Calculated results with some random noise added

Within approximate HSE, a H–O defect pair (H(i)–O(i)) in cubic Y2O3 is found to have a binding energy (positive if they attract) (H_i(+1) + O_i(-2) → H_i–O_i(-1)) of 0.98 eV. Within approximate HSE, a C–H defect pair (C(O)–H(i)) in HfO2 [Pca21] (remark: the host may rearrange around C_O–H_i(+7); C_O–H_i(+7) may not be converged; the host may rearrange around C_O(+6); C_O(+6) may not be converged) is found to have a binding energy (positive if they attract) (Fermi level at the host's own trapped hole's level) of -1.25 eV. Within approximate HSE, Sn on Ga's site next to Ti on Ga's site in beta-Ga2O3 [C2/m] is found to have a binding energy (positive if they attract) (Fermi level at the conduction band's bottom) of 0.14 eV. Within approximate HSE, Sc on Ga's site next to a vacancy of N in wurtzite GaN [P63mc] is found to have a binding energy (positive if they attract) (between neutral defects) of 0.8 eV.